Surrogate-model predictions for known or invented materials:

We ran ML-r²SCAN+rVV10 on orthorhombic Be2MgS3 [Cmc2_1] (at 300 K) and found that its κ_lat without phonon-isotope scattering is 24.8 W/(m K).